Surrogate-model predictions

{"compound": "TiSi2(010) (Cmcm)/rhombohedral NaInSe2(10-14)", "method": "ML-r2SCAN+rVV10", "remark": "this method failed a lab check: work of separation", "ideal work of separation [J/m2]": 1.39}